ML estimates for known or invented materials

| Formula | Space group | System | Theory | Formation energy [eV] |
|---|---|---|---|---|
| NdRhO3 | Fd-3m, cubic | V_O^0, O-rich conditions | ML-r2SCAN | 3.71 |
| ScHfSi | Ima2, orthorhombic | V_Hf^0, Hf-rich conditions | ML-r2SCAN | 2.93 |
| LiPmYZn | P4mm, tetragonal | V_Li^0, Li-rich conditions | ML-r2SCAN | 0.69 |
| La6Ga21PRh2 | Cmmm, orthorhombic | V_Rh^0, Rh-rich conditions | ML-r2SCAN | 2.48 |